1. Ba2Sb6SrZn6 (#3): ML-DFT (r2SCAN) ion-clamped dielectric constant 14.9
2. Cu2LaO2Se2Y (#99): ML-DFT (r2SCAN) ion-clamped dielectric constant 7.26
3. GeOSr3 (#140): ML-hybrid DFT (HSE06) ion-clamped dielectric constant 12.1
4. H6LaO12P3 (#161): ML-hybrid DFT (HSE06) ion-clamped dielectric constant 2.30
5. Ga7In2Te9 (#12): ML-r²SCAN and r²SCAN+rVV10 ion-clamped dielectric constant 8.7
6. BrI2MgRb (#127): ML-DFT (r2SCAN) ε∞ (r2SCAN) 3.50
7. InO8RbS2 (#155): ML-hybrid DFT (HSE06) ion-clamped dielectric constant 2.40
8. AuGaInMgS6Zn2 (#2): ML-DFT (r2SCAN) ε∞ (r2SCAN) 6.23
9. O6V2Zn (#15): ML-r²SCAN+U ion-clamped dielectric constant 4.26
10. InP4N7 (Cc): ML-hybrid DFT (HSE06) ion-clamped dielectric constant 4.62
11. NiMoO4·H2O (P-1): ML-hybrid DFT (HSE06) ion-clamped dielectric constant 3.38
12. Ba4O16TeW3 (#81): ML-HSE06, on the structure from r²SCAN optical dielectric constant ε∞ calculated with HSE06 3.23
13. Na4P2S6 (#140): ML-hybrid DFT (HSE06) ion-clamped dielectric constant 3.88
14. Hf2ON2 (Ibca): ML-hybrid DFT (HSE06) ion-clamped dielectric constant 5.90
15. AgGaSe2 (#122): ML-DFT (r2SCAN) ε∞ (r2SCAN) 7.85
16. Br2Hg2NiO2 (#127): ML-DFT (r2SCAN) ion-clamped dielectric constant 5.57
17. CuTbTe2 (#156): ML-r²SCAN and HSE06 ion-clamped dielectric constant 9.5
18. C14H18Fe (#2): ML-hybrid DFT (HSE06) ion-clamped dielectric constant 2.93
19. BiI3 (#63): ML-hybrid DFT (HSE06) ion-clamped dielectric constant 6.67
20. BeHgSe2 (#92): ML-hybrid DFT (HSE06) ion-clamped dielectric constant 7.21
21. BaNa5P4Ta (#9): ML-DFT (r2SCAN) ε∞ (r2SCAN) 6.05
22. GeO8Zr3 (#121): ML-DFT (r2SCAN) ε∞ (r2SCAN) 4.79
23. CaO4W (#148): ML-HSE06, on the structure from r²SCANh optical dielectric constant ε∞ calculated with HSE06 3.02
24. Au3In20MoSe32 (#8): ML-hybrid DFT (HSE06) ion-clamped dielectric constant 7.24